Estimated by a model fitted to DFT

Compound	Case	Method	Remark	(0/+1) defect level above the top of the valence band [eV]
monoclinic Ga2O3	N dopant on an O site neighboring a Nb dopant on a Ga site	surrogate HSE06	shallow levels aren't counted	3.57